Wherever a method is named below, the value is a machine-learned estimate of what it would give, not a calculation or measurement. Some random noise has been added.

Estimated relaxed separation work (lower of the values for leaving the impurity on the film or on the substrate) for Tl(0001) on HfO2(210) (polar orthorhombic hafnia type) with 1.33 ML of carbon trapped beneath the film (remark: this method failed a lab check: a work of adhesion's change between two substrates) (estimated r2SCAN+rVV10): 0.6 J m-2.
For reference, the estimated hybrid DFT (HSE06) Eb (neutral pair from neutral constituents, > 0 is attractive) for Sb replacing Ge paired with Bi replacing Si in zincblende GeSi (modeled as an ordered alloy) is about 0.5 eV.
As for Nb(110) in contact with Ta-ended TaN(0001) (tungsten carbide type) across an interface containing boron at a dose of 1.3e15 cm^-2 (remark: not checked against measurements), the separation energy per unit area (after relaxation, impurity kept on the side that minimizes the energy) with estimated DFT (r2SCAN) comes out at about 5.3 J m-2.
This section concerns Si on O's site next to interstitial Mo in cubic Sc2O3 (Ia-3), whose binding energy (neutral pair from neutral constituents, energy released on pairing) in estimated hybrid DFT (HSE06) is 4.0 eV.
Estimated hybrid DFT (HSE06) association energy for neutral defects (positive if bound) for interstitial N next to interstitial Zr in BN (F-43m): 4.2 eV.
Applied to Al(111)/molybdenum disilicide-type MoSi2(101) with a sheet density of 4.9e14 chlorine atoms per cm² between film and substrate (remark: this method has passed no lab check, and failed one on pairs that react), estimated r2SCAN+rVV10 gives the relaxed work of separation as 0.7 J m-2.
With estimated DFT (r2SCAN), the dopant segregation energy for an extra chromium atom between lattice sites at the interface of Si(110) with an overlayer of Pt2Si (remark: an idealized interface) is -1.1 eV.
Applied to the Pt(001)/ZrO2(001) (tetragonal zirconia type) interface after the addition of an amount of sulfur equivalent to 1.12 ML (remark: not checked against measurements), estimated DFT (r2SCAN) gives the relaxed film-substrate work of separation as 0.06 J m-2.
The binding energy (positive if they attract) (between neutral defects) obtained with estimated hybrid DFT (HSE06) for Cu on Si's site next to Mg on Si's site in zinc-blende SiGe (F-43m, an ordered alloy) is about 0.6 eV.
In the estimated hybrid DFT (HSE06) description of Cu on Ge's site next to Ga on Ge's site in diamond-cubic Ge (Fd-3m), the E_bind (energy cost of separating the pair) for neutral pair from neutral constituents is 0.29 eV.
Using estimated DFT (r2SCAN), we find that the interface segregation energy for phosphorus on the Ge sublattice where Lu0.8Nb0.2O1.7 meets Ge(001) (remark: an idealized interface; a learned potential made the glass) is about -1.13 eV.
Question: For aluminum on a host lattice site at the interface of SiGe(110) with an overlayer of La3In (remark: an idealized interface), what is the interfacial segregation energy in estimated DFT (r2SCAN)? Answer: -1.0 eV.
